# Properties predicted by machine learning for materials that may not exist (not simulated directly)

1. KLaO2(0001) [R-3m]/titanium monoboride (001) [Pnma] interface: ML-r²SCAN+rVV10 (remark: this method failed a lab check) work of separation 0.33 J/m²